Lab notebook, p. 12: Bi3 Gd1 H12, ML-estimated volume per atom V₀ = 14.4 Å³

Lab notebook, p. 12: Cl3 Ga2 I11 Pd1, ML-estimated room-temperature thermal conductivity = 0.78 W/(m K)

Lab notebook, p. 12: Fe3 O5 Rb1, ML-estimated energy gap = 1.8 eV

Lab notebook, p. 12: Br6 Cs1 Na1 Ni2, ML-estimated volume per atom V₀ = 29 Å³